About these data: all values are estimated by a machine-learned model of the named method and are neither calculated nor measured. Some random noise has been added.

With the ML-hybrid DFT (HSE06) functional, the pairing energy for neutral defects (positive = bound) for the Ag–H complex (Ag_i–H_As) in cubic BAs works out to 4.82 eV.
Property: segregation energy (dopant energy at the best interface site minus that inside the semiconductor); system: the Cr interstitial at the interface of Si(110) with an overlayer of ErSb (remark: an idealized interface); ML-DFT (r2SCAN) value: -1.4 eV.
The value we adopt for the ML-r2SCAN+rVV10 relaxed work of adhesion of Pt(001) deposited over F impurities at 2.9e14 cm⁻² on delafossite-type PtCoO2(01-12) (remark: this method has passed no lab check, and failed one on pairs that react) is 1.8 J/m2.
We report the ML-hybrid DFT (HSE06) pairing energy (neutral pair from neutral constituents, positive means attraction) for a Ca–Hf defect pair (Ca_Ga–Hfᵢ) in CuAu-I ordered GaInAs₂ (P4̄m2, no. 115, modeled as an ordered alloy) as about 1.14 eV.
The ML-DFT (r2SCAN) number for the interfacial segregation energy (energy at the preferred interface site, taking the semiconductor interior as zero) of the Se-on-Ge substitution at the interface between ZrVSi and Ge(110) (remark: an idealized interface) is -2.6 eV.
Question: For the Pt(001)/rutile-type RuO2(101) boundary decorated with S impurities at 8.2e14 cm⁻² (remark: this method has passed no lab check, and failed one on pairs that react), what is the relaxed work of separation in ML-r2SCAN+rVV10? Answer: 0.6 J/m2.
With exchange and correlation described by ML-hybrid DFT (HSE06), the trap binding energy (last interstitial only, all species neutral, positive if trapped) for the Au interstitial bound to a dopant-vacancy complex of composition In2V in diamond-cubic germanium is 3.5 eV.
The binding energy (neutral pair relative to its separate neutral parts, positive if bound) for a single Fe atom replacing W in the first coordination shell of an added Pt atom on top of the layer in WSe2 monolayer, according to ML-hybrid DFT (HSE06), is 2.71 eV.
Estimated E$_{bind}$ (neutral pair from neutral constituents, positive = bound) for niobium incorporated on the silicon sublattice complexed with a gold interstitial in zinc-blende Si$_{0.5}$Ge$_{0.5}$ (F$\bar{4}$3m, alloy in an ordered configuration) (ML-hybrid DFT (HSE06)): 1.2 eV.
Note that the ML-hybrid DFT (HSE06) pair binding energy for the nearest-neighbour configuration of Sr on the W sublattice and the V_S defect in WS2 monolayer (remark: all defects neutral) is 2.00 eV.
Property: pairing energy (neutral defects, positive if bound); system: the Ru–Te complex (Ru_Si–Te_O) in ZrSiO4 (#141); ML-hybrid DFT (HSE06) value: about 2.78 eV.
The entry for As at a site normally held by Ge at the interface of Ge(110) with an overlayer of Nb3Ga (remark: an idealized interface) records the ML-DFT (r2SCAN) segregation energy (energy change on moving the dopant from inside the semiconductor to its most stable interface site) as -1.16 eV.
